Compound; Symmetry; Theory; Electronic permittivity
AgAlGaLiS₄; R3̄; ML-HSE06 hybrid DFT; 4.59
Be₃ClLi₄O₁₂V₃; P4̄3n; ML-r2SCAN+U; 3.02
Al₃N₄Y; Cm; ML-r2SCANh; 4.78
Zn2Cd6Si3GeSe4S12; Pmm2; ML-HSE06 hybrid DFT; 5.22
CaYAsTe; R3m; ML-HSE06 hybrid DFT; 8.3
Cl₃H₃NSc; P1̄; ML-HSE06 hybrid DFT; 2.83
Li₂O₄Rb₂Sn; C2/m; ML-r2SCAN meta-GGA; 3.18
C₇H₁₀OS₄Si; P1̄; ML-r2SCAN meta-GGA; 3.11
CaHfSe₆Y₂; R3; ML-r2SCAN meta-GGA; 6.75
CrLa₂O₁₈TbTi₇; P1̄; ML-HSE06 hybrid DFT; 5.07
Mn2ZnO4; I41/a; ML-HSE06 hybrid DFT; 4.79
LiAgH₆C₄N₄O₆; P2₁/m; ML-HSE06 hybrid DFT; 2.83